Approximate values from a learned model (not simulated directly):

We ran ML-r2SCAN on Ca$_{5}$Te$_{8}$ (space group #12) and found that its average linear thermal expansion coefficient at 300 K is 15.7 ppm/K. When Ti$_{12}$BeIn$_{4}$Ni$_{2}$Au (space group #194) is calculated with ML-r2SCAN, the average linear thermal expansion coefficient at 300 K is 9.5 ppm/K. When Zr$_{2}$MoAg (space group #123) is calculated with ML-r2SCAN, quasi-harmonic to first order, the r²SCAN orientation-averaged coefficient of linear thermal expansion at 300 K is 8.6 ppm/K. We ran ML-r2SCAN, quasi-harmonic to first order on MgHoGaO$_{4}$ (space group #160) and found that its r²SCAN orientation-averaged coefficient of linear thermal expansion at 300 K is 5.8 ppm/K.